Approximate values from a learned model for known or invented materials.

compound, symmetry, theory, result
Mn₅Si₃, "I4/mcm, #140", ML-DFT (r2SCAN), orientation-averaged linear expansion coefficient α(300 K) 13 10⁻⁶/K
ThS2, Pnma, ML-DFT (r2SCAN), orientation-averaged linear expansion coefficient α(300 K) 11 10⁻⁶/K
Zr₅Ga₈Cu₂Ir₇, "Pmm2, #25", "ML-r2SCAN, quasi-harmonic to first order", average linear CTE at room temperature (r2SCAN) 9 10⁻⁶/K
TiV₃Ir₄, "Pm3̄m, #221", ML-DFT (r2SCAN), orientation-averaged linear expansion coefficient α(300 K) 8 10⁻⁶/K
Al₂GeTe, "I4̄2d, #122", "ML-r2SCAN+rVV10, quasi-harmonic to first order", average linear CTE at room temperature (r2SCAN) 6 10⁻⁶/K
MgAu₂GeTe₄, "I4̄2m, #121", "ML-r2SCAN, quasi-harmonic to first order", average linear CTE at room temperature (r2SCAN) 7 10⁻⁶/K
FeCo6Ti5, Cmmm, "ML-r2SCAN, quasi-harmonic to first order", average linear CTE at room temperature (r2SCAN) 8 10⁻⁶/K
Nd8Se9O3, I41/amd, ML-DFT (r2SCAN), orientation-averaged linear expansion coefficient α(300 K) 11 10⁻⁶/K
ZnTi₄N₅, "Immm, #71", "ML-r2SCAN+rVV10, quasi-harmonic to first order", average linear CTE at room temperature (r2SCAN) 9 10⁻⁶/K
LaCuMo₂O₈, "P1̄, #2", "ML-r2SCAN, quasi-harmonic to first order", average linear CTE at room temperature (r2SCAN) 7 10⁻⁶/K
HfC₂, "P6/mmm, #191", "ML-r2SCAN, quasi-harmonic to first order", average linear CTE at room temperature (r2SCAN) 7 10⁻⁶/K
Ni2PtO4, P4/nbm, ML-DFT (r2SCAN), orientation-averaged linear expansion coefficient α(300 K) 6 10⁻⁶/K
Zr₂Bi, "I4/mmm, #139", ML-DFT (r2SCAN), orientation-averaged linear expansion coefficient α(300 K) 9 10⁻⁶/K
YCuTe₃Pt, "P4̄m2, #115", ML-DFT (r2SCAN), orientation-averaged linear expansion coefficient α(300 K) 13 10⁻⁶/K
Pb₂BiVO₆, "Cmc2₁, #36", ML-DFT (r2SCAN), orientation-averaged linear expansion coefficient α(300 K) 12 10⁻⁶/K
ZnAlAsS, "R3m, #160", "ML-r2SCAN, quasi-harmonic to first order", average linear CTE at room temperature (r2SCAN) 7 10⁻⁶/K